orthorhombic copper tetracyanonickelate (No. 63) was studied in ML-r²SCAN+rVV10, where its vibrational Helmholtz free energy at 298 K equals 73 meV per atom.